Estimated by a model fitted to DFT

estimated DFT-HSE06 run on BN (F-43m), diffusion of the Se_N-V_N complex, zinc-blende, 2+ charge state finished: migration barrier = 7.35 eV
estimated DFT-HSE06 run on c-In2O3, Ca–Ta complex (Ca_In–Ta_In) (remark: shallow levels aren't counted) finished: transition level above valence band (+2/+1) = 0.04 eV